Estimated by a model fitted to DFT

With estimated r²SCAN+rVV10, we obtain for the CdTe(100)/Ba₃P₁₄(010) interface a work per unit area to separate the interface into two free surfaces of 0.61 J m-2. Calculations on the Ti₂C(110)/Te(101̄0) interface with estimated r²SCAN+rVV10 (remark: this method failed a lab check: work of separation) yield a work per unit area to separate the interface into two free surfaces of 3.74 J m-2. With estimated r²SCAN+rVV10, we obtain for the AuSn(101̄0)/Pb₂ZrTiO₆(110) [perovskite (100)] interface (remark: this method failed a lab check: work of separation) a work per unit area to separate the interface into two free surfaces of 0.69 J m-2. With estimated r²SCAN+rVV10, we obtain for the In(101)/Ra(110) interface a work per unit area to separate the interface into two free surfaces of 1.25 J m-2.